# Learned estimates of DFT results for possibly hypothetical materials

Calculations on β-Al1.5In0.5O3/β-AlIn0.25Ga0.75O3 on β-Ga2O3(001) with an ML model of a dielectric-dependent hybrid + SOC (remark: this method failed a lab check) yield a barrier height for electrons going from β-Al1.5In0.5O3 to β-AlIn0.25Ga0.75O3 of -0.26 eV.
Calculations on the amorphous ZnO/GaSb interface with ML-r2SCAN with hybrid band edges, after melting in r2SCAN (remark: this method failed a lab check) yield a conduction band discontinuity (ZnO relative to GaSb) of -0.23 eV.
With ML-r2SCAN+D3, we obtain for amorphous gallium-germanium-arsenic-tellurium-sulfur (3 at.% Ga, 29 at.% Ge, 15 at.% As, 49 at.% Te and 4 at.% S) (remark: a learned potential made the glass) an estimated Eg (without band tails) of 1.02 eV.
Calculations on Ga5Pt6Se12 (P3m1) with ML-r2SCAN+rVV10 yield an elastic shear modulus of 20.8 GPa.
Calculations on a scandium monovacancy in KScOF2 (#123) with ML-DD-RSH-CAM (remark: further charges may be stable) yield a (0/-) charge transition level above the VBM of 2.65 eV.
Calculations on P-4m2 Ga2AsP(001) [zincblende (100)] on P4/nmm BiOF(001) with ML-r2SCAN+rVV10 with HSE06 band edges yield a barrier height for holes going from Ga2AsP to BiOF of 3.62 eV.
With ML-r2SCAN+rVV10 with HSE06 band edges, we obtain for the interface between Ce (001) and CaWO4 (001) a barrier height ΦBn of 0.83 eV.
With ML-r2SCAN+U, we obtain for RbTl3Ni4O14 (#2) (remark: without LO-TO splitting) an ω_max(Γ) of 796 1/cm.
Calculations on a (010) slab of Ba3ThTe7 (#44) with ML-r2SCAN+rVV10 yield a VBM depth below vacuum of 4.79 eV.
With an ML model of a learned potential, we obtain for amorphous silicon-arsenic-antimony-tellurium (37 at.% Si, 29 at.% As, 23 at.% Sb and 11 at.% Te) a density ρ of 4.67 g/cm^3.
With ML-r2SCAN+rVV10 with HSE06 band edges, we obtain for TaIr3 (110)/LaSeF (10-10) (remark: this method failed a lab check) a barrier height ΦBn of 0.63 eV.
With ML-r2SCAN, we obtain for MgCu5P7 (#44) an elastic shear modulus of 48.4 GPa.
Calculations on NiAs (10-10)/CdF2 (110) with ML-r2SCAN+rVV10 with HSE06 band edges (remark: this method failed a lab check) yield a barrier height ΦBn of 1.14 eV.
Calculations on the amorphous La0.6Sr0.4O1.3/Si interface with ML-r2SCAN with hybrid band edges (remark: a learned potential made the glass; this method failed a lab check) yield a conduction band discontinuity (La0.6Sr0.4O1.3 relative to Si) of 1.31 eV.
Calculations on Ba2WO3F4 (#9) with ML-DD-r2SCANH with spin-orbit coupling yield an estimated electronic band gap of 7.08 eV.
With ML-r2SCAN+rVV10 with HSE06 band edges, we obtain for Mg (0001)/GeSb2Te4 (0001) (remark: this method failed a lab check) a barrier height ΦBn of -0.17 eV.